{"compound": "Nb5Sn6Te17Au2", "space_group": "P-3m1", "method": "ML-r2SCAN+rVV10", "intraband plasma frequency [eV]": 1.34}
{"compound": "V4CoSe2S8", "space_group": "I4/mmm", "method": "ML-r2SCAN+rVV10", "intraband plasma frequency [eV]": 1.61}